Surrogate-model predictions

Formula & Theory & Ideal work of separation [J m⁻²] \\
\hline
MgF$_{2}$(101) (P4$_{2}$/mnm) deposited on BeO(10-10) (P6$_{3}$mc) & ML-r²SCAN+rVV10 & 1.5 \\
AuSn$_{4}$(010) (Ccce) deposited on TiRe(100) (Pm-3m) & ML-r²SCAN+rVV10 & 3 \\